Surrogate-model predictions

Formula  Theory  Remark  Interfacial work of separation [J/m²]
Y2Si2O7(110) on YSF(0001)  estimated r2SCAN+rVV10  -  1.5
I41md TaAs(103) on P6/mmm FeSn(20-21)  estimated r2SCAN+rVV10  -  1.7
Pm-3m VIr3(111) on Pnma YAlO3(110)  estimated r2SCAN+rVV10  this method failed a lab check: work of separation  1.9
Pm-3m LaB6(111) on Pmmn Cu3Ge(100)  estimated r2SCAN+rVV10  -  1.7
ZrRh3(111) on SrAg5(11-21)  estimated r2SCAN+rVV10  -  2.6
CuTe(001) on Li2ZrF6(20-21)  estimated r2SCAN+rVV10  this method failed a lab check: work of separation  0.1
Ti5Te4(110) on Rb2PtS2(001)  estimated r2SCAN+rVV10  this method failed a lab check: work of separation  0.4
RuO2(110) on Na2S(110)  estimated r2SCAN+rVV10  this method failed a lab check: work of separation  1.5
NbGa3(001) on CaI2(0001)  estimated r2SCAN+rVV10  this method failed a lab check: work of separation  0.2
ZrB2(10-11) on Ti2O3(0001)  estimated r2SCAN+rVV10  -  2.6
Fm-3m Mg2Si(111) on P4/nmm SnO(001)  estimated r2SCAN+rVV10  -  0.5
BaMoO3(111) on Tc(10-11)  estimated r2SCAN+rVV10  -  3.9
Rh(100) on KSnAs(10-10)  estimated r2SCAN+rVV10  this method failed a lab check: work of separation  2.3
LiCoO2(0001) on RuGa2(001)  estimated r2SCAN+rVV10  -  1.1
MgPd(110) on triclinic HfZrO4(001) [baddeleyite (001)]  estimated r2SCAN+rVV10  this method failed a lab check: work of separation  1.4
Sc(0001)–W2B(101) interface  estimated r2SCAN+rVV10  this method has passed no lab check, and failed one on pairs that react  4.5
hexagonal Co(10-11) on BaMg2Bi2(10-11)  estimated r2SCAN+rVV10  this method failed a lab check: work of separation  1.5
Hf5Al3N(10-11) on TiGe2(111)  estimated r2SCAN+rVV10  -  3.1
ThRh3(111) on TlAgTe(101)  estimated r2SCAN+rVV10  this method failed a lab check: work of separation  1.9
TaN(10-11) (P-6m2) on hexagonal ZnS(10-10)  estimated r2SCAN+rVV10  this method failed a lab check: work of separation  1.9
PrOBr(001) on LaSF(001)  estimated r2SCAN+rVV10  -  0.7
TaB2(10-11) on KCl(100)  estimated r2SCAN+rVV10  this method failed a lab check: work of separation  0.5
V8N(110) on tetragonal BaTiO3(210)  estimated r2SCAN+rVV10  this method failed a lab check: work of separation  2.6
LaMg2(100) on BaZrO3(100)  estimated r2SCAN+rVV10  this method failed a lab check: work of separation  1.8